WAu2Ir (I-4m2); ML-r2SCAN; bulk modulus B: 245 GPa